Estimates for ideal, clean interfaces

We ran surrogate r2SCAN+rVV10 on Fm$\bar{3}$m nickel(100) grown on Pnnm calcium chloride (100) (remark: this method failed a lab check: work of separation) and found that its work of separation is 0.72 J/m². We ran surrogate r2SCAN+rVV10 on Cmc2$_1$ strontium pyroniobate (010) grown on Pnma antimony selenide (101) and found that its work of separation is 0.25 J/m².